I impurity in Ag at T = 600 K by ML-r²SCAN → grain boundary segregation free energy -0.63 eV